According to ML-r2SCAN, quasi-harmonic to first order, Ga5Ca3 (No. 63) has a mean linear thermal expansion at 300 K by r2SCAN of 17 10⁻⁶/K.
According to ML-r2SCAN, CaSi6N8 (No. 44) has a mean linear thermal expansion at 300 K of 4 ppm/K.
According to ML-r2SCAN, quasi-harmonic to first order, La2Sc3In3Ga6Co26 (Pm) has a mean linear thermal expansion at 300 K by r2SCAN of 13 10⁻⁶/K.
According to ML-r2SCAN, quasi-harmonic to first order, ZrTeO4 (P213) has a mean linear thermal expansion at 300 K by r2SCAN of 9 10⁻⁶/K.
At the ML-r2SCAN, quasi-harmonic to first order level, Hf2N (I41/amd) shows a mean linear thermal expansion at 300 K by r2SCAN of 5 10⁻⁶/K.
According to ML-r2SCAN, Mo3Sn2TiO15 (No. 2) has a mean linear thermal expansion at 300 K of 7 ppm/K.
At the ML-r2SCAN, quasi-harmonic to first order level, Ru7Si3 (No. 186) shows a mean linear thermal expansion at 300 K by r2SCAN of 7 10⁻⁶/K.
At the ML-r2SCAN, quasi-harmonic to first order level, TmV8Ni4P7 (Pm) shows a mean linear thermal expansion at 300 K by r2SCAN of 9 10⁻⁶/K.
At the ML-r2SCAN level, SrY2Al9N7O7 (Pnma) shows a mean linear thermal expansion at 300 K of 4 ppm/K.
At the ML-r2SCAN, quasi-harmonic to first order level, SnNi4Al2Mn2Sc8 (No. 12) shows a mean linear thermal expansion at 300 K by r2SCAN of 12 10⁻⁶/K.
At the ML-r2SCAN, quasi-harmonic to first order level, Cd5Y10Ba2O3 (No. 51) shows a mean linear thermal expansion at 300 K by r2SCAN of 12 10⁻⁶/K.
According to ML-r2SCAN, quasi-harmonic to first order, Ge3AgN2 (No. 71) has a mean linear thermal expansion at 300 K by r2SCAN of 13 10⁻⁶/K.
According to ML-r2SCAN, quasi-harmonic to first order, Bi4Sc7 (No. 58) has a mean linear thermal expansion at 300 K by r2SCAN of 13 10⁻⁶/K.
At the ML-r2SCAN, quasi-harmonic to first order level, RhFeBaSi2 (No. 119) shows a mean linear thermal expansion at 300 K by r2SCAN of 11 10⁻⁶/K.
According to ML-r2SCAN, quasi-harmonic to first order, ScB3Te2O12 (C2/m) has a mean linear thermal expansion at 300 K by r2SCAN of 4 10⁻⁶/K.
According to ML-r2SCAN, quasi-harmonic to first order, Ca8Y7Bi8GaSe32 (Cm) has a mean linear thermal expansion at 300 K by r2SCAN of 12 10⁻⁶/K.